ML estimates for materials that may not exist.

Compound	Space group	Theory	Result
TiNbCrGa	Pmmm	ML-r2SCAN meta-GGA	Drude plasma energy ħΩ_p 3.00 eV
BaCa4Si3	Pmmm	ML-r2SCAN meta-GGA	shear modulus of elasticity 26.5 GPa
CrW3(PO4)6	P1	ML-r2SCAN+U	electron band mass 5.1 m0
Ca5AgGa4	P4/mmm	ML-r2SCAN meta-GGA	shear modulus of elasticity 25.1 GPa